Predictions of a model fitted to DFT (not first-principles results):

ML-r²SCAN run on Mg₈YLa in No. 87 finished: plasma frequency = 3.30 eV